At the ML-r²SCAN level, Cu2 Gd1 In3 Ni3 Zr3 in P1, #1 shows a volume of 18.2 Å³/atom.

According to ML-r²SCAN, PbHo5Te5 in C2/m has an interband ε2 (1.5 eV) of 5.11.

At the ML-r²SCAN level, Ba3 Ni2 O9 Ta1 in P6_3/mmc, #194 shows a resistivity times mean free path of 88 ×10⁻¹⁶ Ω m².

At the ML-r²SCAN+rVV10 level, ordered In0.5Al0.5Cl2 in Pna2_1, #33 shows a hydrostatic bulk modulus of 13 GPa.